# Properties predicted by machine learning (not simulated directly)

[ML-r2SCAN] Ag₂S₃SeSnZn (P1): F_vib including zero-point energy at 50 K = 28.9 meV atom⁻¹
[ML-r2SCAN] Mg₇SnMo₁₆O₃₂ (magnesium tin molybdenum oxide) (I-42m): F_vib including zero-point energy at 50 K = 67.7 meV atom⁻¹